Estimated by a model fitted to DFT

- InGaZnO4 (IGZO) (P2/m, no. 10), Al_{Zn}–Ga_{i}, ordered alloy structure: ML-estimated HSE06 hybrid DFT binding energy (positive if they attract) (Fermi level at the valence band's top) -1.21 eV
- zinc-blende indium phosphide (F-43m, no. 216), F_{i}–O_{i}: estimated HSE06 hybrid DFT binding energy (positive if they attract) (Fermi level at the conduction band's bottom) 0.39 eV
- rock-salt titanium carbide (Fm-3m, no. 225), C-vacancy-assisted migration of C-site Pd: ML-estimated r2SCAN meta-GGA migration barrier 4.86 eV
- HfO2 (hafnium oxide) (Pca21, no. 29), Fe_{Hf}–O_{i}: ML-predicted HSE06 hybrid DFT (remark: shallow levels aren't counted) transition level above valence band (-1/-3) 2.53 eV
- C (carbon) (Fd-3m, no. 227), Al_{C}–In_{C}: surrogate HSE06 hybrid DFT (remark: shallow levels aren't counted) transition level below conduction band (0/-1) 1.48 eV
- β-gallium oxide, P_{O}–Ti_{Ga}: ML-predicted HSE06 hybrid DFT binding energy (positive if they attract) (between neutral defects) 1.38 eV
- HfSiO4 (hafnium silicate) (I41/amd, no. 141), Cl_{O}–V_{O}: ML-HSE06 hybrid DFT (remark: shallow levels aren't counted) transition level above valence band (0/-1) 5.64 eV
- β-silicon nitride (P63/m, no. 176), Br_{N}–La_{Si}: ML-HSE06 hybrid DFT binding energy (positive if they attract) (Br_N(0) + La_Si(-1) → Br_N–La_Si(-1)) 0.77 eV